Approximate values: calculated results with some random noise added.

The approximate HSE06 prediction for the Eb (positive if bound) for neutral defects of a beryllium-for-gallium substitution neighboring a silicon-for-gallium substitution (Be_{Ga}–Si_{Ga}) in β-gallia is 3.32 eV.
The approximate r²SCAN+rVV10 with HSE06 band edges prediction for the valence band offset of Sc2S3 with respect to Cs2O of Fddd Sc2S3(001) on R-3m Cs2O(0001) is about -1.11 eV.
When the a-Sr0.8Hf0.2O1.2–GaN interface (remark: a learned potential made the glass; this method failed a lab check: barrier for electrons) is treated with approximate r²SCAN with hybrid band edges, the conduction band offset (CBO, Sr0.8Hf0.2O1.2 relative to GaN) is 1.5 eV.
Note on a nitrogen-for-oxygen substitution neighboring a silicon-for-hafnium substitution (N_{O}–Si_{Hf}) in hafnium dioxide (HfO2) (Pca2_1, No. 29) (remark: N_O–Si_Hf(+5) has rearranged away from the named sites; N_O–Si_Hf(+5) may not be converged; the host may rearrange around N_O(+5); N_O(+5) may not be converged): Eb (positive if bound) for (N_{O}–Si_{Hf})[+5] from N_{O}[+5] + Si_{Hf}[0] with approximate PBE0 is 3.03 eV.
When a ScNiGa2 contact to InP(110) (remark: this method failed its lab check) is treated with approximate r²SCAN with HSE06 band edges, the p-type Schottky barrier is about 1.49 eV.
The approximate r²SCAN result for the activation energy of diffusion of Ru migration by the vacancy mechanism in Nb (Im-3m, bcc, on Nb's site, paired with a vacancy of Nb) is about 4.24 eV.
Note that the approximate PBE0 (+1/0) CTL above the VBM for F on O's site next to Zn on Ga's site in β-Ga2O3 (C2/m) is about 0.7 eV.
In the case of silicon contacted by amorphous Ti0.50Si0.50 (sample 10) with P in place of Si at site 2 of plane 3 (4 neighboring Si atoms), the segregation energy ΔE_seg vs. bulk from approximate r²SCAN (VASP, relaxed) is -0.22 eV.
The Eb (solute–vacancy, positive = attractive) obtained with approximate r²SCAN for vacancy-assisted diffusion of substitutional gallium on copper sites in fcc copper is 0.05 eV.
For a system consisting of a gallium antisite on the zinc site neighboring a lithium-for-zinc substitution (Ga_{Zn}–Li_{Zn}) in indium gallium zinc oxide (InGaZnO4) (P2/m, No. 10, modeled as an ordered alloy), the approximate HSE06 Eb (positive if bound) for neutral defects is 2.9 eV.
